Estimated by a model fitted to DFT

1. cubic BN, Co atom at an interstitial site in the +1 charge state: estimated HSE06 migration barrier 1.32 eV
2. wurtzite GaN, nearest-neighbour pair of W occupying one Ga site and the Si_Ga substitutional defect: surrogate HSE06 fixed-charge binding energy for Si_Ga(+1) + W_Ga(+1) → Si_Ga–W_Ga(+2) -0.37 eV
3. α-quartz SiO2 (P3221), single Sn atom replacing Si as a nearest neighbour of one Na atom in place of a host Si atom: ML-estimated HSE06 binding energy for E_F pinned at the valence band's top 0.62 eV
4. rhombohedral perovskite LaAlO3, Si_La-Zr_Al pair: ML-estimated HSE06 binding energy for E_F pinned at mid-gap 0.3 eV
5. cuprite (Cu2O), B_Cu-S_O complex: estimated HSE06 (remark: shallow levels aren't counted) (+1/0) level measured from the valence band maximum 1.16 eV
6. bixbyite In2O3, nearest-neighbour pair of one Ge atom in place of a host In atom and the N_i defect: ML-HSE06 (remark: shallow levels aren't counted) thermodynamic charge transition level (+3/+2) from the valence band 0.95 eV
7. B4 ZnO, Si_Zn-Li_i complex: ML-predicted HSE06 pair binding energy (Si_Zn(+2) + Li_i(+1) → Si_Zn–Li_i(+3)) -1.03 eV
8. zircon-type ZrSiO4, complex of Sr in place of one Zr atom and W substituting for Si: ML-estimated HSE06 binding energy for all-neutral constituents 7 eV
9. wurtzite AlN (P63mc), interstitial Co next to interstitial Ni: estimated HSE06 energy gain upon Co_i(0) + Ni_i(0) → Co_i–Ni_i(0) 0.55 eV
10. diamond (C), nearest-neighbour configuration of the W-on-C substitution and the Ge_C substitutional defect: ML-estimated HSE06 binding energy (positive if they attract) (Ge_C(0) + W_C(+1) → Ge_C–W_C(+1)) -0.73 eV
11. monoclinic HfO2 (P21/c), Ta at a site normally held by Hf adjacent to Na substituting for Hf: ML-HSE06 energy gain upon Na_Hf(-3) + Ta_Hf(+1) → Na_Hf–Ta_Hf(-2) 0.92 eV
12. ZnSe (F-43m), Te hopping via vacancies, zinc-blende, on Se's site, paired with a vacancy of Se, charge +1: surrogate r2SCAN energy barrier for diffusion (excluding formation) 2 eV
13. monoclinic ZrO2, nearest-neighbor pair of a N_O substitution and beryllium at a zirconium site: ML-HSE06 (remark: shallow levels aren't counted) position of the +1/0 level above the VBM 2.62 eV
14. HfSiO4, vacancy-assisted S on O sites (with V_O) carrying total charge -2, zircon-type: surrogate r2SCAN kinetic barrier to long-range diffusion 4.41 eV
15. β-SiC, Co at an interstitial site and Fe at an interstitial site side by side: ML-HSE06 neutral binding energy 0.46 eV
16. bcc Ta, F_int: surrogate r2SCAN rate-limiting migration barrier 0.74 eV
17. zinc-blende GaAs, 1NN complex of Ag at a site normally held by Ga with the Te_As substitutional defect: ML-HSE06 (remark: shallow levels aren't counted) ε(0/-1) referenced to the valence band edge 0.3 eV
18. SiGe, ordered as zinc blende (the real alloy is random), B in place of one Ge atom paired with Pt substituting for Si: surrogate HSE06 (remark: shallow levels aren't counted) -1/-2 charge-state transition energy above the VBM 0.96 eV
19. HfZrO4 (Pc), Mg on Hf's site next to interstitial H, an ordered alloy: ML-estimated HSE06 energy released by the reaction Mg_Hf(0) + H_i(+1) → Mg_Hf–H_i(+1) 0.65 eV
20. θ-Al2O3, B on Al's site next to Ta on Al's site: ML-predicted HSE06 (remark: shallow levels aren't counted) ε(+1/0) above the valence band maximum 4.88 eV
21. α-SnO, vacant O site directly beside interstitial Cr: ML-estimated HSE06 E_B (neutral) 0.94 eV
22. diamond cubic Si (Fd-3m), first-neighbour pair formed by As occupying one Si site and an interstitial Mn atom: estimated HSE06 energy released by the reaction As_Si(+1) + Mn_i(+1) → As_Si–Mn_i(+2) -0.3 eV
23. β-Ga2O3 (C2/m), substitutional tantalum on the gallium sublattice beside silicon in place of one oxygen atom: estimated HSE06 (remark: shallow levels aren't counted) +2/+1 level relative to the VBM 2.66 eV
24. crystalline InGaZnO4, with Ga and Zn ordered in rows, first-neighbour pair formed by the La-on-In substitution and one Al atom in place of a host Ga atom: ML-estimated HSE06 complex binding energy with E_F at the valence band's top 0.04 eV
25. fluorite CeO2, complex of an interstitial F atom and the N-on-O substitution at nearest-neighbour separation: ML-HSE06 (remark: shallow levels aren't counted) transition level above valence band (0/-2) 2.06 eV
26. zincblende gallium antimonide (F-43m), complex of a vanadium interstitial and Si replacing Ga: ML-predicted HSE06 (remark: shallow levels aren't counted) transition level above valence band (+1/0) 0.65 eV
27. zinc-blende BAs, Si substituting for As and one Cu atom in place of a host B atom side by side: ML-predicted HSE06 (remark: shallow levels aren't counted) 0/-1 transition level relative to the CBM (downward) 1.25 eV
28. hexagonal La2O3 (P-3m1), interstitial La next to interstitial vanadium (V, which isn't a vacancy): estimated HSE binding energy E<sub>b</sub> (La<sub>i</sub>[3+] + vanadium<sub>i</sub>[0] ⇌ (La<sub>i</sub>-vanadium<sub>i</sub>)[3+], energy released on pairing) 0.58 eV
29. zinc-blende GaP, carbon in place of one phosphorus atom paired with an extra, interstitial carbon atom: ML-predicted HSE06 fixed-charge binding energy for C_P(-1) + C_i(0) → C_P–C_i(-1) 1.2 eV
30. Ge (Fd-3m), Cr atom at an interstitial site carrying total charge +3, diamond-cubic: surrogate r2SCAN migration enthalpy 0.89 eV
31. TiO2, +3 state of Br_O–V_O pair, rutile: ML-estimated HSE06 migration barrier 1.83 eV
32. rock-salt MgO, Zr at a site normally held by Mg adjacent to a vacancy left by a missing Mg atom: ML-estimated HSE06 charge-conserving binding energy for Zr_Mg(0) + v_Mg(-2) → Zr_Mg–v_Mg(-2) 0.35 eV